These calculated values have been blurred a little, so none is exact

wurtzite AlN, V_Al-H_i pair by approximate HSE06 => (-1/-2) level measured from the valence band maximum 2.53 eV
α-Al2O3, 1NN complex of Ge at a site normally held by Al with a single O vacancy by approximate HSE06 (remark: Ge_Al–v_O can rearrange into a lower defect) => +1/0 level relative to the VBM 5.59 eV
rutile TiO2, complex of the O vacancy and substitutional Al on the Ti site at nearest-neighbour separation by approximate HSE06 (remark: sensitive to the host's soft mode) => transition level for +2/+1 relative to the VBM 0.31 eV
diamond, arsenic on the carbon site next to arsenic replacing a carbon atom by approximate HSE06 (remark: As_C–As_C(0) has rearranged away from the named sites; the host may rearrange around As_C–As_C(0); As_C–As_C(0) may not be converged) => (+2/0) level measured from the valence band maximum 2.39 eV
zinc-blende SiGe, nearest-neighbor pair of phosphorus replacing a silicon atom and a P_Ge substitution, an ordered alloy by approximate HSE06 (remark: P_Ge–P_Si(+2) can rearrange into a lower defect; P_Ge–P_Si can rearrange into a lower defect) => +2/+1 level, VBM-referenced 0.79 eV
Hf0.5Zr0.5O2 in hafnia's polar orthorhombic form, with Hf and Zr in alternate (001) planes, O monovacancy adjacent to the H interstitial by approximate HSE06 => ε(-2/-3) − E_V 5.09 eV
zircon (ZrSiO4), P on the Si site paired with P replacing a Si atom by approximate HSE06 (remark: some electrons of P_Si–P_Si(-4) may be the host's own; P_Si–P_Si(-4) may not be converged) => ε(-2/-4) above the valence band maximum 5.37 eV
wurtzite ZnO, vacancy on the O sublattice in the first coordination shell of substitutional Na on the Zn site by approximate HSE06 => ε(+1/-1) − E_V 2.02 eV